Machine-learning estimates, not calculations

{"formula": "Ir", "sg": "Fm-3m", "case": "Ag migration by the vacancy mechanism, fcc, on Ir's site, paired with a vacancy of Ir", "xc": "estimated r2SCAN", "migration barrier [eV]": 2.45}